| compound | symmetry | functional | mean electron effective mass [m_e] |
|---|---|---|---|
| Na₃Ag₃W₂O₆F₆ | Fmmm | ML-r²SCAN | 1.99 |
| BaLa₂H₈ | Immm | ML-r²SCAN | 1.05 |
| Ba₃Er₂O₅Br₂ | I4/mmm | ML-r²SCAN | 0.55 |
| SrLaAgS₂Se | Cmcm | ML-r²SCAN+rVV10 | 0.93 |
| C₁₄H₁₈BrNO₄S | P2₁ | ML-r²SCAN+rVV10 | 7.6 |
| Sr₂IrTaO₆ | Fm3̄m | ML-r²SCAN | 0.49 |
| PbV(PO4)2 | C2/m | ML-r²SCAN+U | 7.5 |
| Cs3LuCd6Br18 | P1 | ML-r²SCAN+rVV10 | 0.41 |
| AgCu(SB₄)₂ | R3̄ | ML-r²SCAN | 0.47 |
| Ta3Ag2SbCO13 | P21/c | ML-r²SCAN+rVV10 | 1.12 |
| C12H17N3O2 | P-1 | ML-r²SCAN+rVV10 | 6.5 |
| CaZnTi₂O₆ | C2/c | ML-r²SCAN | 4.3 |
| Ag₃(NO₃)₂(N₃) | Cmc2₁ | ML-r²SCAN | 2.39 |
| K2MgSbI | P4/nmm | ML-r²SCAN+rVV10 | 0.32 |
| KBiCdBr6 | P-31c | ML-r²SCAN+rVV10 | 1.48 |
| Rb₃VTeSe₃ | Pnma | ML-r²SCAN+rVV10 | 3.1 |
| La₂NiPbO₆ | P31m | ML-r²SCAN+U | 0.59 |
| C₁₃H₁₆I₂Nb₄O | R3 | ML-r²SCAN+rVV10 | 8.3 |
| Sr₂Mg(GaO₃)₂ | R3̄m | ML-r²SCAN | 0.37 |
| titanium(IV) nitride (Ti₃N₄) | I222 | ML-r²SCAN | 0.58 |
| gadolinium pyrogermanate (Gd₂Ge₂O₇) | C2/m | ML-r²SCAN | 0.48 |
| Ba₃Ni₂PtO₉ | P2₁/c | ML-r²SCAN+U | 8.2 |
| Li₂Mg₂Ge₄O₁₁ | P1̄ | ML-r²SCAN | 0.44 |
| K₂CuSiO₄ | Fddd | ML-r²SCAN+rVV10 | 19.4 |